Within ML-r2SCAN, Ba2Hf4Si2Ag4PbO17 in Ibam is found to have an average LTC at 300 K excluding isotope scattering, from r2SCAN Boltzmann transport calculations of 1.2 W m-1 K-1.
The (110) surface of Rh1 Sn3 Sr3 in C2/m was studied in an ML model of the study of adsorption in HSE06 (starting from r2SCAN+rVV10's structures), where its HSE06-calculated hydrogen adsorption energy ΔE_H equals -0.5 eV.
Within ML-r2SCAN, the interface between largely disordered LuZn and a-HfO2 (remark: a learned potential made the glass) is found to have an unrelaxed work of adhesion of 3.9 J/m2.
Within ML-r2SCAN, crystalline TaAlC2 on amorphous HfO2 with 7 O/nm² between them (remark: a learned potential made the glass) is found to have an unrelaxed work of adhesion of 3.0 J/m2.